Values estimated by a neural network for real and hypothetical materials

crystal & symmetry & theory & energy of formation [eV per atom] \\
\hline
tetragonal YIn$_{2}$Al$_{9}$ & P4/mmm & ML-r2SCAN & -0.04 \\